A fitted model's guesses for possibly hypothetical materials

Compound	Space group	System	Functional	Remark	Result
V6CoGe4S11	Amm2, #38	-	ML-r2SCAN meta-GGA	-	formation energy -0.79 eV per atom
Rh (001)/K-terminated cubic perovskite-structured KMgF3 (001) stack	-	-	ML-r2SCAN+rVV10 with HSE06 band edges	-	φBn 5.71 eV
ZrLa7Te8	Fm-3m, #225	-	ML-r2SCAN meta-GGA	-	orientation-averaged linear expansion coefficient α(300 K) 11.7 ppm/K
Ba3Mg3Al2Br18	C2/c, #15	Nb_Al center	ML-DD-RSH-CAM	further charges may be stable	(0/−1) charge transition level above the VBM 4.61 eV
BaMg2Sn	I4/mmm, #139	-	ML-r2SCAN, quasi-harmonic to first order	-	average linear CTE at 300 K (r2SCAN) 21.6 ppm/K
copper metasilicate	P4_12_12, #92	-	ML-HSE06 with spin-orbit coupling where it matters, over all directions	-	me* 17.6 m_e
La4In10Ga2Si9Ni	C2/m, #12	(10-1) facet	ML-r2SCAN meta-GGA	-	surface energy σ 0.71 J/m2
Si	Pnnm	interstitial Si, in the growth that favours it most	ML-r2SCAN with HSE06 band edges	further charges may be stable	defect formation enthalpy with the Fermi energy at midgap 2.91 eV
Ti alloyed with Ga (T = 550 K)	-	-	ML-r2SCAN meta-GGA	-	grain-boundary segregation free energy ΔG_seg -0.24 eV
LaCuS2	P2_1/c, #14	(11-1) facet	ML-r2SCAN meta-GGA	-	surface energy σ 0.55 J/m2
In0.8125Ga0.1875As/Al0.75Ga0.25As0.375Sb0.625 on In0.25Al0.75As(001)	-	-	ML-HSE06 + spin-orbit coupling	this method failed a lab check	conduction band discontinuity ΔEc (positive if higher in Al0.75Ga0.25As0.375Sb0.625) 0.93 eV
CaLa6Ag5Au	Cmm2, #35	-	ML-r2SCAN meta-GGA	-	estimated E_gap 0.00 eV
Rh2Ge/N-terminated diamond (110)	-	-	ML-r2SCAN meta-GGA	-	interface energy 5.07 J/m2
Nb2Mo2O11	P21212	Hf on Mo's site	ML-HSE06 hybrid DFT	further charges may be stable	(+1/0) charge transition level above the VBM 1.22 eV
CaCe4N6	C2/m	N vacancy	ML-r2SCAN with HSE06 band edges	further charges may be stable	(+1/0) charge transition level above the VBM 1.89 eV
glassy Si18Mg14.1Ta7.1O46.8N14	-	-	an ML model of a learned potential	-	density 3.97 g cm⁻³
LaNiZn2	Cmcm, #63	-	ML-r2SCAN meta-GGA	without LO-TO splitting	maximum zone-center phonon frequency (no LO-TO splitting) 208 cm^-1
Sr2Y2Se5	Pbam, #55	temperature: 300	ML-r2SCAN+rVV10	-	κL (avg., isotopically pure, 300 K, r2SCAN-BTE) 2.13 W/(m K)
Fm-3m PbF2(111) on Pm-3m LaAlO3(110), fit 2	-	-	ML-r2SCAN+rVV10	this method failed a lab check	work of separation (WoS) 1.47 J/m2
Ga2BiTe	R-3m, #166	(10-14) facet	ML-r2SCAN meta-GGA	-	WF 4.41 eV
RbSbUBr6	P-31c	-	ML-r2SCAN+U	-	formation energy -1.43 eV per atom
Be4B on ZnO(0001)	-	-	ML-r2SCAN with HSE06 band edges	this method failed a lab check	φBn -0.87 eV
Y2Nb	Pnma, #62	(100) facet	ML-r2SCAN meta-GGA	-	surface energy σ 1.18 J/m2
TiN(001) on LaPO4(001) (monazite structure)	-	-	ML-r2SCAN+rVV10 with HSE06 band edges	-	φBn 2.09 eV
Zn2GeN	Pnma, #62	V_N⁰ center, N-rich conditions	ML-r2SCAN meta-GGA	-	formation energy E_f 1.18 eV
amorphous Sb15Ge9Se60S16	-	-	ML-r2SCAN with HSE06's shift	a learned potential made the glass; this method failed a lab check	estimated E_Tauc 1.54 eV
junction between CdSe and Zn0.5625Cd0.1875Mg0.25Se, (001) orientation, at the in-plane lattice constant of InP	-	-	ML-HSE06 + spin-orbit coupling	this method failed a lab check	conduction band discontinuity ΔEc (positive if higher in Zn0.5625Cd0.1875Mg0.25Se) 0.70 eV
Sr3AsC	P6_3/mmc, #194	-	ML-r2SCAN+rVV10	without LO-TO splitting	maximum zone-center phonon frequency (no LO-TO splitting) 1008 cm^-1
GaNb–HfSiO4 interface	-	-	ML-r2SCAN meta-GGA	a learned potential made the glass; this method failed a lab check	effective work function (EWF) 4.36 eV
Sc5In3Ag2	P21	-	ML-r2SCAN meta-GGA	-	shear modulus G 35.0 GPa
CaZrV2O7	C2/m, #12	-	ML-r2SCAN+U	-	effective hole mass 4.9 m_e
junction between InAlSb (In content 31.25%) and In0.0625Al0.9375P0.125Sb0.875, (110) orientation, at the in-plane lattice constant of AlAs0.0625Sb0.9375	-	-	ML-HSE06 + spin-orbit coupling	this method failed a lab check	valence band discontinuity ΔEv (positive if higher in In0.3125Al0.6875Sb) 0.30 eV